Estimates, from a fitted model

For each compound: ML-estimated band gap [eV]; ML-estimated thermal conductivity [W/(m K)]
Sb<sub>2</sub>Se<sub>2.3</sub>S<sub>0.7</sub> = 1.2, 0.87
CuSi<sub>3</sub>O (Cmcm, No. 63) = 1.0, 8.6
Ba0.6Sr0.4Cu2Se2 = 1.8, 0.60
La<sub>3</sub>Ta<sub>3</sub>Zn<sub>2</sub>O<sub>14</sub> = 4.1, 1.64
CuGa0.8In0.2Te2 = 1.2, 3.77
Ca<sub>2</sub>FeOs<sub>0.92</sub>Ta<sub>0.08</sub>O<sub>6</sub> = 1.3, 3.68
KCd4Ga5S12 = 2.9, 1.67
SbPH<sub>4</sub>Br<sub>6</sub> = 3.0, 0.88
CsHgSeCl = 2.9, 0.371
BaScNaS3 = 2.9, 1.65
RbCdPS3.9Se0.1 = 3.2, 0.88
SrCa0.95Mg0.05Al4O8 = 6.6, 2.86
MgCuSF = 3.2, 2.09
Ba<sub>0.9</sub>Ca<sub>0.1</sub>Co<sub>2</sub>As<sub>6</sub>H<sub>4</sub>O<sub>14</sub> = 3.0, 1.49
ZnInCuS<sub>3</sub> = 2.0, 2.86
BaZrS<sub>0.3</sub>Se<sub>2.7</sub> (Pnma, No. 62) = 1.3, 0.85
Ba<sub>0.3528</sub>F<sub>2.529</sub>ISr<sub>1.4112</sub> = 6.0, 1.35
potassium hexabromotitanate(IV) (K<sub>2</sub>TiBr<sub>6</sub>) = 1.8, 0.61
Hg<sub>4</sub>CdGa<sub>0.98</sub>Pr<sub>0.02</sub>InTe<sub>8</sub> = 0.76, 0.57
F0.05H1.95 (P63/mmc) = 13.4, 3.53
LiFe<sub>3</sub>Te<sub>3</sub> = 0.52, 1.64
Mo<sub>0.995</sub>Mn<sub>0.005</sub>S<sub>2</sub> = 1.8, 79
TbTa<sub>2</sub>BiO<sub>8</sub> (I4<sub>1</sub>/amd, No. 141) = 3.4, 1.44
Cs<sub>3</sub>Sb<sub>0.82</sub>Bi<sub>1.18</sub>Cl<sub>9</sub> = 2.8, 0.304
YbHO = 1.5, 3.83
GdLaO3 = 5.6, 2.12
Mn<sub>2</sub>CuC<sub>8</sub>N<sub>10</sub> = 3.9, 4.04
Pb<sub>0.85</sub>Sr<sub>0.15</sub>Se (Fm-3m, No. 225) = 0.57, 0.91
BaNaInSe<sub>3</sub> = 2.6, 0.83
NdC3O6F3 = 7.0, 1.75
CsNbSe<sub>2</sub>S<sub>7</sub> = 1.8, 0.90
Sn<sub>0.7</sub>Eu<sub>0.3</sub>S = 1.1, 0.82